Learned estimates of DFT results

Calculations on NbS2/monolayer PtTe2 with ML-r2SCAN+rVV10 with HSE06 band edges (remark: this method failed a lab check) yield a φBn of 1.03 eV.
Calculations on amorphous Sn62Mo26Si8Zn4 oxide with ML-r2SCAN+rVV10 (remark: a learned potential made the glass) yield an elastic modulus of 92 GPa.